Machine-learning estimates, not calculations

crystal	functional	remark	work of interfacial separation [J/m²]
tetragonal VNi3 (101)/cubic CoSi (110)	ML-predicted r2SCAN+rVV10	-	4.7
cubic Pd3Sn (100)/cubic KBr (100)	ML-predicted r2SCAN+rVV10	this method failed a lab check: work of separation	0.7
trigonal CaMg2As2 (10-11)/orthorhombic CsS (010)	ML-predicted r2SCAN+rVV10	-	0.4
tetragonal YSi2 (001)/monoclinic TaSb2 (20-1)	ML-predicted r2SCAN+rVV10	-	1.3